Machine-learning estimates, not calculations

compound & system & functional & remark & +1/0 charge-state transition energy above the VBM [eV] \\
\hline
4H-SiC & Fe interstitial beside Sb on the Si site & ML-predicted HSE06 & shallow levels aren't counted & 3.13 \\